Surrogate-model predictions

crystal; symmetry; system; functional; remark; result
anatase TiO2; -; first-neighbour pair formed by an extra Ni atom between lattice sites and Ga at a site normally held by Ti; ML-HSE06; shallow levels aren't counted; location of ε(0/-1) above the valence band edge 3.37 eV
bixbyite In2O3; -; nearest-neighbor pair of a F atom at an interstitial site and substitutional Y on the In sublattice; ML-estimated HSE06; -; pair binding energy for a Fermi level at the host's own trapped hole's level 0.4 eV
4H-SiC; -; oxygen on the carbon site next to interstitial potassium; ML-estimated HSE06; shallow levels aren't counted; E_C − ε(+2/+1) 1.72 eV
polar orthorhombic HfO2; -; complex of substitutional P on the O sublattice and the O vacancy; estimated HSE06; -; complex binding energy, P_O(+3) + v_O(+2) → P_O–v_O(+5) 0.04 eV
CdTe; -; S in interstitial configuration with charge +1, zinc-blende; surrogate r2SCAN; -; migration barrier 0.56 eV
wurtzite GaN; -; vacancy on the Ga sublattice and a vacant Ga site on neighbouring sites; estimated HSE06; -; complex binding energy with E_F at the valence band's top 0.63 eV
bulk 2H-MoS2; -; one P atom in place of a host S atom immediately neighbouring substitutional Zn on the Mo site; surrogate HSE06; -; pair binding energy (P_S(-1) + Zn_Mo(-1) → P_S–Zn_Mo(-2)) 0.19 eV
β-Si3N4; P63/m; Te substituting for N paired with an interstitial O atom at nearest-neighbour distance; ML-HSE06; shallow levels aren't counted; thermodynamic +1/0 level above the valence band 1.95 eV